Estimated by a model fitted to DFT

[surrogate r2SCAN+rVV10] PtSb (10-10)/VN (100) interface: work of separation W_sep = 0.94 J/m^2
[surrogate r2SCAN+rVV10] KDyS2 (0001)/PrOI (001) interface: work of separation W_sep = 0.18 J/m^2
[surrogate r2SCAN+rVV10] tetragonal YSi2 (103)/RuSb2 (010) interface (remark: this method failed a lab check: work of separation): work of separation W_sep = 1.42 J/m^2
[surrogate r2SCAN+rVV10] ZrSi2 (010)/HgIn (10-14) interface: work of separation W_sep = 2 J/m^2
[surrogate r2SCAN+rVV10] Mn2Au (110)/Sn (101) interface: work of separation W_sep = 1.77 J/m^2
[surrogate r2SCAN+rVV10] I41/amd Mo2N(001) on I41/amd ThCl4(001) (remark: this method failed a lab check: work of separation): work of separation W_sep = 1 J/m^2
[surrogate r2SCAN+rVV10] Pnma Ru4Si3(010) on R-3c InF3(01-12) (remark: this method failed a lab check: work of separation): work of separation W_sep = 1 J/m^2
[surrogate r2SCAN+rVV10] Nd2S3 (101)/Sr2NI (10-14) interface: work of separation W_sep = 0.95 J/m^2
[surrogate r2SCAN+rVV10] YB2 (10-11)/MoSe2 (0001) interface (remark: this method failed a lab check: work of separation): work of separation W_sep = 0.83 J/m^2
[surrogate r2SCAN+rVV10] PbSe (111)/LaAsTe (001) interface: work of separation W_sep = 1.27 J/m^2
[surrogate r2SCAN+rVV10] Fm-3m HoS(100) on Pm-3m TlCl(100) (remark: this method failed a lab check: work of separation): work of separation W_sep = 0.54 J/m^2
[surrogate r2SCAN+rVV10] hexagonal NbN (10-10)/CsH (100) interface (remark: this method failed a lab check: work of separation): work of separation W_sep = 0.5 J/m^2